{"formula": "La5Ge", "sg": "R32, no. 155", "xc": "ML-r²SCAN", "RMS Fermi velocity [×10⁵ m/s]": 2.29}
{"formula": "Ca2Mg3", "sg": "Fdd2", "xc": "ML-r²SCAN", "ρλ [×10⁻¹⁶ Ω m²]": 17.4}
{"formula": "Ta3Sr5", "sg": "Cmcm, no. 63", "xc": "ML-r²SCAN", "imaginary dielectric function ε_2 (interband only) at 1 eV": 25.7}
{"formula": "Ca3Co4B4", "sg": "I-43m, no. 217", "xc": "ML-r²SCAN", "K/G": 1.66}
{"formula": "PdCu2Fe5", "sg": "I4/mmm", "xc": "ML-r²SCAN", "reflectance at 450 nm [%]": 53.2}
{"formula": "Bi10Mo3O24", "sg": "C2, no. 5", "xc": "ML-r²SCAN", "vibrational Helmholtz energy A_vib at 50 K [meV atom⁻¹]": 55.2}
{"formula": "Na3BeAlSi2O8", "sg": "P21212", "case": "at 300 K", "xc": "ML-r²SCAN", "% of heat-carrying phonon scattering from 4ph processes": 11.2}
{"formula": "LuTiSbO6", "sg": "P-31c, no. 163", "xc": "ML-r2SCAN with spin–orbit coupling", "SOC-corrected r2SCAN band gap [eV]": 3.41}